Learned estimates of DFT results for materials that may not exist (not simulated directly).

Calculations on monoclinic MgFeV4O12 (magnesium iron vanadium oxide) [C2/c] (for T = 300 K) with ML-r2SCAN+U yield a median phonon group velocity (heat-carrying modes) of 2.66 km/s.

Calculations on tetragonal BaIn2Te2O2 [I-4m2] (for T = 300 K) with ML-r2SCAN+rVV10 yield a median phonon group velocity (heat-carrying modes) of 1.65 km/s.

With ML-DFT-r2SCAN, we obtain for monoclinic Ba3CdAs4P3 [Cc] (for T = 300 K) a median phonon group velocity (heat-carrying modes) of 1.90 km/s.

Calculations on Pb2Ge4O9F2 [C2/m] (at 300 K) with ML-DFT-r2SCAN yield a median phonon group velocity (heat-carrying modes) of 1.79 km/s.

Calculations on rhombohedral CaHPO3 [R-3] (for T = 300 K) with ML-DFT-r2SCAN yield a median phonon group velocity (heat-carrying modes) of 2.98 km/s.

Calculations on triclinic Ca7Y2Br2Cl15 [P-1] (for T = 300 K) with ML-r2SCAN+rVV10 yield a median phonon group velocity (heat-carrying modes) of 2.12 km/s.

With ML-DFT-r2SCAN, we obtain for orthorhombic Y3GaO6 (yttrium gallium oxide) [Cmc2_1] (for T = 300 K) a median phonon group velocity (heat-carrying modes) of 3.36 km/s.

Calculations on orthorhombic ordered LiAl0.5In0.5GeS4 [Imma] (for T = 300 K) with ML-DFT-r2SCAN yield a median phonon group velocity (heat-carrying modes) of 3.05 km/s.

Calculations on monoclinic Tl3NpF7 (thallium neptunium fluoride) [Cm] (for T = 300 K) with ML-DFT-r2SCAN yield a median phonon group velocity (heat-carrying modes) of 1.23 km/s.

Calculations on KCsV2Cu4O12 [P-1] (at 300 K) with ML-r2SCAN+U yield a median phonon group velocity (heat-carrying modes) of 2.11 km/s.

With ML-DFT-r2SCAN, we obtain for LiCoSbO4 [Imma] (at 300 K) a median phonon group velocity (heat-carrying modes) of 3.33 km/s.

Calculations on monoclinic potassium erbium tungstate (for T = 300 K) with ML-DFT-r2SCAN yield a median phonon group velocity (heat-carrying modes) of 2.20 km/s.

Calculations on triclinic TmMoO4 (thulium molybdenum oxide) [P-1] (for T = 300 K) with ML-r2SCAN+U yield a median phonon group velocity (heat-carrying modes) of 2.82 km/s.

With ML-DFT-r2SCAN, we obtain for K4AcB10H5O20 [P21/m] (at 300 K) a median phonon group velocity (heat-carrying modes) of 2.15 km/s.

Calculations on Y6WO12 [R-3] (at 300 K) with ML-DFT-r2SCAN yield a median phonon group velocity (heat-carrying modes) of 3.32 km/s.

With ML-DFT-r2SCAN, we obtain for orthorhombic Li2UO4 (lithium uranate) [Pnma] (for T = 300 K) a median phonon group velocity (heat-carrying modes) of 2.60 km/s.

With ML-DFT-r2SCAN, we obtain for monoclinic Sr4Au2O7 (strontium gold oxide) [P2_1/c] (for T = 300 K) a median phonon group velocity (heat-carrying modes) of 2.36 km/s.

With ML-r2SCAN+U, we obtain for monoclinic MnNbO4 (manganese niobium oxide) [C2/m] (for T = 300 K) a median phonon group velocity (heat-carrying modes) of 3.24 km/s.

Calculations on monoclinic CuP2S7 [C2] (for T = 300 K) with ML-r2SCAN+rVV10 yield a median phonon group velocity (heat-carrying modes) of 1.92 km/s.

Calculations on monoclinic ordered Al0.125Ga0.875Te [C2/m] (for T = 300 K) with ML-r2SCAN+rVV10 yield a median phonon group velocity (heat-carrying modes) of 1.64 km/s.

Calculations on monoclinic CsSbO3 [P2_1/c] (for T = 300 K) with ML-DFT-r2SCAN yield a median phonon group velocity (heat-carrying modes) of 1.65 km/s.

Calculations on triclinic YBSe3 [P-1] (for T = 300 K) with ML-DFT-r2SCAN yield a median phonon group velocity (heat-carrying modes) of 1.91 km/s.

Calculations on monoclinic Ag3IrF7 (silver iridium fluoride) [Cm] (for T = 300 K) with ML-DFT-r2SCAN yield a median phonon group velocity (heat-carrying modes) of 1.41 km/s.

Calculations on tetragonal Sr4GeP4 [P4_2/nmc] (for T = 300 K) with ML-DFT-r2SCAN yield a median phonon group velocity (heat-carrying modes) of 2.61 km/s.

Calculations on NbO2Cl2 [P-1] (at 300 K) with ML-r2SCAN+rVV10 yield a median phonon group velocity (heat-carrying modes) of 3.05 km/s.

Calculations on hexagonal Y3MnFeS7 (yttrium manganese iron sulfide) [P6_3] (for T = 300 K) with ML-DFT-r2SCAN yield a median phonon group velocity (heat-carrying modes) of 2.71 km/s.

Calculations on triclinic V7Tc2As4P6O38 [P-1] (for T = 300 K) with ML-r2SCAN+U yield a median phonon group velocity (heat-carrying modes) of 3.18 km/s.

Calculations on K5ScSn2Te2O6 [P21/c] (at 300 K) with ML-r2SCAN+rVV10 yield a median phonon group velocity (heat-carrying modes) of 1.90 km/s.

With ML-r2SCAN+U, we obtain for monoclinic BaMnGe2O6 [C2/c] (for T = 300 K) a median phonon group velocity (heat-carrying modes) of 2.67 km/s.

Calculations on Ba2MnF7 [P-1] (at 300 K) with ML-r2SCAN+U yield a median phonon group velocity (heat-carrying modes) of 2.01 km/s.

Calculations on cubic Zr3Bi4O12 (zirconium bismuth oxide) [I-43d] (for T = 300 K) with ML-DFT-r2SCAN yield a median phonon group velocity (heat-carrying modes) of 2.19 km/s.

With ML-DFT-r2SCAN, we obtain for rhombohedral La6MoO12 (lanthanum molybdenum oxide) [R-3] (for T = 300 K) a median phonon group velocity (heat-carrying modes) of 2.73 km/s.